Surrogate-model predictions

Within ML-estimated r2SCAN+rVV10, the I4/mcm TiSb₂(101)/Fddd TiSi₂(010) interface is found to have an ideal work of separation (W_sep) of 1.99 J/m2.